{"formula": "ZrO2 covered by crystalline PbTi, with 4.5 interfacial O atoms per nm²", "xc": "ML-r²SCAN", "remark": "a learned potential made the glass; this method failed a lab check", "effective work function [eV]": 3.82}
{"formula": "SiO2 covered by crystalline WN", "xc": "ML-r²SCAN", "remark": "a learned potential made the glass; this method failed a lab check", "effective work function [eV]": 4.36}
{"formula": "Al2O3 covered by crystalline Pd", "xc": "ML-r²SCAN", "remark": "a learned potential made the glass; this method failed a lab check", "effective work function [eV]": 5.33}
{"formula": "ZrO2 covered by MoTa, with 7 interfacial O atoms per nm²", "xc": "ML-r²SCAN", "remark": "a learned potential made the glass; this method failed a lab check", "effective work function [eV]": 4.17}
{"formula": "Al2O3 covered by Os3Nb", "xc": "ML-r²SCAN", "remark": "a learned potential made the glass; this method failed a lab check", "effective work function [eV]": 4.34}
{"formula": "Al2O3 covered by crystalline Rh3Nb, with 7 interfacial O atoms per nm²", "xc": "ML-r²SCAN", "remark": "a learned potential made the glass; this method failed a lab check", "effective work function [eV]": 5.66}
{"formula": "crystalline WZr on amorphous ZrO2", "xc": "ML-r²SCAN", "remark": "a learned potential made the glass; this method failed a lab check", "effective work function [eV]": 3.65}
{"formula": "crystalline Ta3NbC4 on amorphous HfSiO4", "xc": "ML-r²SCAN", "remark": "a learned potential made the glass; this method failed a lab check", "effective work function [eV]": 4.32}